Learned estimates of DFT results for real and hypothetical materials (not calculations)

[ML-HSE06+SOC] Al0.5625Ga0.4375As0.9375P0.0625/In0.75Al0.25As on GaAs(001) (remark: this method failed a lab check): hole barrier from the first layer into the second = -0.45 eV